Machine-learning estimates for real and hypothetical materials (not simulated directly).

Within ML-r2SCAN with HSE06 band edges, Hf2Cu on 4H-SiC(0001) (remark: this method failed a lab check) is found to have an electron barrier of 1.18 eV.
Within ML-r2SCAN with HSE06 band edges, YIr2 on ZnO(10-10) (remark: this method failed a lab check) is found to have an electron barrier of -0.16 eV.
YRh2 on Si (111), with segregated F was studied in ML-r2SCAN with HSE06 band edges (remark: this method failed a lab check), where its electron barrier equals 0.54 eV.
Within ML-r2SCAN with HSE06 band edges, ErH2 on ZnS (001) (remark: this method failed a lab check; 4f levels left out) is found to have an electron barrier of 0.65 eV.
NbNi3 on BP(001) was studied in ML-r2SCAN with HSE06 band edges (remark: this method failed a lab check), where its electron barrier equals 1.27 eV.
Within ML-r2SCAN with HSE06 band edges, Pd3Pb on ZnS (110) (remark: this method failed a lab check) is found to have an electron barrier of 1.70 eV.
Within ML-r2SCAN with HSE06 band edges, ZrSi on AlN (0001) (remark: this method failed a lab check) is found to have an electron barrier of 2.51 eV.
Within ML-r2SCAN with HSE06 band edges, Y2C on H-terminated diamond (110) (remark: this method failed a lab check) is found to have an electron barrier of 3.93 eV.
Within ML-r2SCAN with HSE06 band edges, RhTe on GaSb(110) (remark: this method failed a lab check) is found to have an electron barrier of 0.43 eV.
Within ML-r2SCAN with HSE06 band edges, YSe on InAlAs2(001) (remark: this method failed a lab check) is found to have an electron barrier of 0.59 eV.
Within ML-r2SCAN with HSE06 band edges, TiH2 on β-Ga2O3(001) (remark: this method failed a lab check) is found to have an electron barrier of 0.06 eV.
Within ML-r2SCAN with HSE06 band edges, VRh3 on AlGaSb2(110) (remark: this method failed a lab check) is found to have an electron barrier of 0.53 eV.
Cu2Sb on BeTe (001) was studied in ML-r2SCAN with HSE06 band edges (remark: this method failed a lab check), where its electron barrier equals 1.90 eV.
Within ML-r2SCAN with HSE06 band edges, MgAu on Ge (111) (remark: this method failed a lab check) is found to have an electron barrier of 0.64 eV.
Within ML-r2SCAN with HSE06 band edges, ErSb on O-terminated diamond (111) (remark: this method failed a lab check; 4f levels left out) is found to have an electron barrier of 3.87 eV.
LaZn5 on SiGe (110) was studied in ML-r2SCAN with HSE06 band edges (remark: this method failed a lab check), where its electron barrier equals 0.64 eV.
Within ML-r2SCAN with HSE06 band edges, LaPd3 on ZnO (000-1) (remark: this method failed a lab check) is found to have an electron barrier of -0.02 eV.
RhTe on Ge (001) was studied in ML-r2SCAN with HSE06 band edges (remark: this method failed a lab check), where its electron barrier equals 0.65 eV.
ZrPd3 on InAlAs2 (110) was studied in ML-r2SCAN with HSE06 band edges (remark: this method failed a lab check), where its electron barrier equals 0.54 eV.
Within ML-r2SCAN with HSE06 band edges, ScH2 on InGaP2 (001) (remark: this method failed a lab check) is found to have an electron barrier of 0.59 eV.
Li on 4H-SiC(000-1) was studied in ML-r2SCAN with HSE06 band edges (remark: this method failed a lab check), where its electron barrier equals 2.36 eV.
Within ML-r2SCAN with HSE06 band edges, LaGa2 on InAlP2 (001) (remark: this method failed a lab check) is found to have an electron barrier of 0.84 eV.
CuZn on ZnTe(001) was studied in ML-r2SCAN with HSE06 band edges (remark: this method failed a lab check), where its electron barrier equals 1.16 eV.
RuGa on GaSb (001) was studied in ML-r2SCAN with HSE06 band edges (remark: this method failed a lab check), where its electron barrier equals 0.46 eV.
Within ML-r2SCAN with HSE06 band edges, Hf2Si on 4H-SiC (0001) (remark: this method failed a lab check) is found to have an electron barrier of 1.14 eV.
Within ML-r2SCAN with HSE06 band edges, RhPb2 on diamond (001) (remark: this method failed a lab check) is found to have an electron barrier of 4.39 eV.
Within ML-r2SCAN with HSE06 band edges, Pt3Zn on BP (001) (remark: this method failed a lab check) is found to have an electron barrier of 1.30 eV.
LaRu2 on H-terminated diamond (001) was studied in ML-r2SCAN with HSE06 band edges (remark: this method failed a lab check), where its electron barrier equals 3.09 eV.
La2Sb on β-Ga2O3 (100) was studied in ML-r2SCAN with HSE06 band edges (remark: this method failed a lab check), where its electron barrier equals 0.04 eV.
Within ML-r2SCAN with HSE06 band edges, HfAl3 on AlGaN2 (10-10) (remark: this method failed a lab check) is found to have an electron barrier of 1.40 eV.
TaIr on Ge (111) was studied in ML-r2SCAN with HSE06 band edges (remark: this method failed a lab check), where its electron barrier equals 0.58 eV.
Within ML-r2SCAN with HSE06 band edges, NbGa3 on ZnTe (110) (remark: this method failed a lab check) is found to have an electron barrier of 1.14 eV.